Estimates, from a fitted model

# ML-estimated thermal conductivity [W/(m K)]; ML-estimated average volume per atom [Å³ per atom]
Ni2Ru | 61 11.89
Mg2Ge0.7Si0.3 | 3.9 21.6
KSbTe2 [C2/c] | 0.9 36.3
DyCa2Bi2 | 1.5 30.9
cubic W4Ge [#205] | 19 15.35
CaCo1.84Fe0.16Sb2 | 10 19.56
Mn3SO6 | 2.5 12.40
rhombohedral CsTmO2 [#166] | 2.1 17.94
Ca1.008Mg0.984Fe0.005Mn0.003C1.4Si0.6O6 | 4.4 10.70
K3Y3Sn2Pb4Se12 | 0.68 28.7
KSe | 1.1 35.3
Ca0.67Sr0.33Cl2 | 1.5 27.7
K5Lu3Mo8O31 | 2.3 15.65
LiY0.9Lu0.1F4 | 4.9 11.91
Ho0.2Tb0.8ScO3 | 2.2 12.46
YbMg2Ge2 | 3.9 21.8
ZnCrH4O6 [C2/c] | 1.9 10.31
P2S3 | 2.9 23.1
P3Pb2WO11 | 1.6 13.69
Mg2Ge0.18Si0.82 | 4.2 21.4
orthorhombic SnFe2Se3 [#63] | 1.9 21.1
Cs3Pt2Cl9 | 0.66 30.1
GaSbSe3 | 1.0 27.1
Mg0.98Mn0.02O | 27 9.35